Machine-learning estimates, not calculations

With ML-predicted r2SCAN+rVV10, we obtain for Cmcm HfSi2(001) on Pm-3m VTc(110) a work of separation of 4.4 J/m².
Calculations on PtSi(100) (Pnma) on top of Ti3Se4(11-20) (P6_3/m) with ML-predicted r2SCAN+rVV10 yield a work of separation of 1.2 J/m².
With ML-predicted r2SCAN+rVV10, we obtain for BaSnF6(10-10) (R-3) on top of CdP2(010) (Pna2_1) a work of separation of 0.3 J/m².
Calculations on CdP2(100) (Pna2_1) on top of Cu3VS4(110) (P-43m) with ML-predicted r2SCAN+rVV10 yield a work of separation of 0.9 J/m².